# Values estimated by a neural network for known or invented materials

Task: estimate the ML-r2SCAN+rVV10 with HSE06 band edges result for P63/mmc Co(0001) on 6H SiC(0001)B (remark: this method failed a lab check).
Answer: electron injection barrier 1.1 eV

Q: What does ML-r2SCAN+rVV10 with HSE06 band edges give for hexagonal C (0001)/orthorhombic Bi₂GeO₅ (100) (remark: this method failed a lab check)?
A: The electron injection barrier is 0.4 eV.

Q: What does ML-r2SCAN+rVV10 with HSE06 band edges give for P3121 IrGe4(10-11) on R-3c Al2O3(01-12), fit 2 (remark: this method failed a lab check)?
A: The electron injection barrier is 3.9 eV.

Task: estimate the ML-r2SCAN+rVV10 with HSE06 band edges result for orthorhombic Zr₂Se (010)/hexagonal GaS (0001) (remark: this method failed a lab check).
Answer: electron injection barrier 0.9 eV

Task: estimate the ML-r2SCAN+rVV10 with HSE06 band edges result for tetragonal Nb₄O₅ (100)/cubic BaZrO₃ (100) (remark: this method failed a lab check).
Answer: electron injection barrier 1.2 eV

Task: estimate the ML-r2SCAN+rVV10 with HSE06 band edges result for orthorhombic FeAl₃Si₂ (001)/orthorhombic Te₂SO₇ (010) (remark: this method failed a lab check).
Answer: electron injection barrier 1.8 eV

Q: What does ML-r2SCAN+rVV10 with HSE06 band edges give for hexagonal V₂GaC (0001)/rhombohedral LaAlO₃ (101̄4) (remark: this method failed a lab check)?
A: The electron injection barrier is 1.1 eV.

Q: What does ML-r2SCAN+rVV10 with HSE06 band edges give for P63/mmc Ta3AlC2(0001) on P4/nmm AgLaOS(102) (remark: this method failed a lab check)?
A: The electron injection barrier is 0.4 eV.

Q: What does ML-r2SCAN+rVV10 with HSE06 band edges give for rhombohedral Ni₃C (011̄2)/rhombohedral LiNbO₃ (112̄0) (remark: this method failed a lab check)?
A: The electron injection barrier is 1.0 eV.

Q: What does ML-r2SCAN+rVV10 with HSE06 band edges give for orthorhombic CrB₄ (100)/trigonal La₂O₃ (011̄1), fit 2 (remark: this method failed a lab check)?
A: The electron injection barrier is 1.6 eV.

Task: estimate the ML-r2SCAN+rVV10 with HSE06 band edges result for trigonal TiSe₂ (0001)/trigonal Ag₂BaS₂ (0001) (remark: this method failed a lab check).
Answer: electron injection barrier 1.7 eV

Task: estimate the ML-r2SCAN+rVV10 with HSE06 band edges result for cubic RhSi (100)/tetragonal Ba₂HfS₄ (001), fit 2 (remark: this method failed a lab check).
Answer: electron injection barrier -0.2 eV

Task: estimate the ML-r2SCAN+rVV10 with HSE06 band edges result for orthorhombic AuSn₄ (001)/tetragonal LaOCl (001) (remark: this method failed a lab check).
Answer: electron injection barrier 1.8 eV

Q: What does ML-r2SCAN+rVV10 with HSE06 band edges give for cubic CuAu₃ (110)/cubic SiC₂N₄ (100) (remark: this method failed a lab check)?
A: The electron injection barrier is 3.6 eV.

Task: estimate the ML-r2SCAN+rVV10 with HSE06 band edges result for Fm-3m VN(100) on I4/mcm Ba3TiS5(001) (remark: this method failed a lab check).
Answer: electron injection barrier 0.7 eV

Q: What does ML-r2SCAN+rVV10 with HSE06 band edges give for cubic TiW (100) [bcc (100)]/cubic Na₃OCl (100) (remark: this method failed a lab check)?
A: The electron injection barrier is 0.0 eV.